Estimated by a model fitted to DFT

formula & space group & system & theory & result \\
\hline
TaN & - & La_Ta–V_Ta complex, WC-type & estimated r2SCAN & rate-limiting migration barrier 4.28 eV \\
Ni & - & B_Ni-V_Ni pair, fcc & estimated r2SCAN & migration barrier 1.08 eV \\
ZnSe & - & interstitially diffusing Ba carrying total charge +2, zinc-blende & ML-r2SCAN & migration barrier 1.14 eV \\
Al & Fm-3m & vacancy-mediated Ba diffusion, fcc, on Al's site, paired with a vacancy of Al & surrogate r2SCAN & long-range migration barrier 1.53 eV \\
Y3Al5O12 & Ia-3d & vacancy-mediated chlorine diffusion, garnet, on O's site, paired with a vacancy of O, charge +3 & ML-predicted r2SCAN & activation energy for migration 1.93 eV \\
zinc-blende BAs & - & -4 state of vacancy-assisted Be on B sites (with V_B) & ML-estimated r2SCAN & migration barrier 3.38 eV \\
GaSb & F-43m & diffusing Mn interstitials, q = +2, zinc-blende & surrogate r2SCAN & migration energy 0.57 eV \\
HfSiO4 & I41/amd & interstitial manganese diffusion, zircon-type, charge +1 & estimated r2SCAN & migration barrier 0.55 eV \\
zinc-blende InP & - & mobile interstitial Mo, q = +3 & ML-predicted r2SCAN & migration barrier 1.7 eV \\
Si3N4 & - & diffusing Hf interstitials in the 0 charge state, β-phase & ML-estimated r2SCAN & energy barrier for diffusion (excluding formation) 0.68 eV \\
SiC & F-43m & Zr_i in the 0 charge state, 3C & ML-predicted r2SCAN & activation energy for migration 1.75 eV \\
C54 TiSi2 & - & Pt_Si bound to a nearest-neighbour Si vacancy & ML-r2SCAN & migration barrier 1.32 eV \\